{"compound": "rhombohedral AlCoO3(0001)", "space_group": "R-3", "system": "from the bulk band edges", "method": "ML-r2SCAN+U", "VBM depth below vacuum [eV]": 6.42}
{"compound": "C12H8Ag2FeN8", "space_group": "C2/c", "method": "ML-r2SCAN meta-GGA", "direction-averaged coefficient of linear thermal expansion (CLTE) at 300 K [×10⁻⁶ K⁻¹]": 13.8}
{"compound": "amorphous Al0.6Ti0.4O0.38N0.88 on GaN", "method": "ML-r2SCAN with hybrid band edges", "remark": "a learned potential made the glass; this method failed a lab check", "ΔEc (insulator relative to the semiconductor) [eV]": 0.49}
{"compound": "trigonal Hf2LaSb3", "space_group": "P-3m1", "method": "ML-r2SCAN meta-GGA", "formation energy [eV atom⁻¹]": -0.85}
{"compound": "monoclinic Sn10Ga6O29", "space_group": "C2", "method": "ML-r2SCAN meta-GGA", "high-frequency dielectric constant ε∞": 4.06}
{"compound": "Al2TeSe2", "space_group": "Cc", "system": "Mg on Al's site", "method": "an ML model of the study of a defect (r2SCAN+rVV10, against HSE06's band edges, with one trapped carrier's self-interaction removed)", "remark": "further charges may be stable", "mid-gap defect formation energy in the most favourable chemical-potential limit [eV]": 0.37}
{"compound": "rhombohedral KSmS2(10-14) on body-centered tetragonal In(001), lattice match 3", "method": "ML-r2SCAN+rVV10", "remark": "this method failed a lab check", "work of separation W_sep [J/m^2]": 0.62}
{"compound": "AlAs0.4375Sb0.5625/MgSe on InP(001)", "method": "ML-HSE06+SOC", "remark": "this method failed a lab check", "ΔEc (second layer relative to the first layer) [eV]": -0.12}
{"compound": "monoclinic C4H5LiF2", "space_group": "C2/c", "method": "ML-r2SCAN and r2SCAN+rVV10", "high-frequency dielectric constant ε∞": 2.29}
{"compound": "monoclinic BeAg2Cs2As2", "space_group": "C2/m", "method": "ML-r2SCAN meta-GGA", "directionally averaged lattice thermal conductivity κl at 300 K for a monoisotopic composition (Peierls–Boltzmann equation, r2SCAN) [W/mK]": 0.91}
{"compound": "amorphous Al70Si30 oxynitride with 36% N", "method": "ML-r2SCAN meta-GGA", "remark": "a learned potential made the glass", "energy of formation per atom [eV atom⁻¹]": -2.32}
{"compound": "a-B68H32 (ρ = 1.839 g/cm³)", "method": "ML-r2SCAN+rVV10", "remark": "a learned potential made the glass", "ΔE_form [eV atom⁻¹]": 0.09}
{"compound": "amorphous 40.8Ta2O5-35.2ZrO2-23.9SiO2 (mol%)", "method": "ML-r2SCAN+rVV10", "remark": "a learned potential made the glass", "ΔE_form [eV atom⁻¹]": -3.15}
{"compound": "SrSnO3–CaHfO3 heterointerface, (001) orientation, at the in-plane lattice constant of SrTiO3", "method": "an ML model of a dielectric-dependent hybrid+SOC", "remark": "this method failed a lab check", "ΔEc (second layer relative to the first layer) [eV]": 2.45}
{"compound": "amorphous 45.7SiO2-40HfO2-14.3La2O3 (mol%)", "method": "ML-r2SCAN with HSE06's shift", "remark": "a learned potential made the glass; this method failed a lab check", "estimated Tauc gap [eV]": 6.04}
{"compound": "tetragonal AuCo2O2(102)", "space_group": "I4/mmm", "method": "ML-r2SCAN+rVV10", "work function φ [eV]": 4.91}
{"compound": "triclinic Sn4Ge4Cl3F13", "space_group": "P1", "system": "neutral V_Ge, Ge-rich", "method": "ML-r2SCAN meta-GGA", "defect formation energy [eV]": 1.99}
{"compound": "CaGe on c-BN(001)", "method": "ML-r2SCAN meta-GGA", "interfacial energy γ [J/m^2]": 3.43}
{"compound": "cubic WMgCa2O6", "space_group": "Fm-3m", "system": "V_O", "method": "an ML model of the study of a defect (r2SCAN, against HSE06's band edges)", "remark": "further charges may be stable", "mid-gap defect formation energy in the most favourable chemical-potential limit [eV]": -0.73}
{"compound": "a-Ta0.46Si0.35Al0.19O1.716N0.279", "method": "an ML model of a learned potential", "density [g/cm³]": 4.89}
{"compound": "a-Ge19Te59Se22", "method": "ML-r2SCAN+rVV10", "remark": "a learned potential made the glass", "ΔE_form [eV atom⁻¹]": 0.00}
{"compound": "cubic HfURa2O6", "space_group": "Fm-3m", "method": "ML-r2SCAN+U", "estimated band gap [eV]": 1.73}
{"compound": "Cs3RbNa2Bi2", "space_group": "P3m1", "method": "ML-HSE06 hybrid DFT", "formation energy [eV atom⁻¹]": -0.43}
{"compound": "monoclinic BaTeSe2", "space_group": "Pm", "system": "N_Se, in the growth that favours it most", "method": "ML-r2SCAN+rVV10 with HSE06 band edges", "remark": "further charges may be stable", "defect formation energy E^f for a mid-gap Fermi level [eV]": 3.66}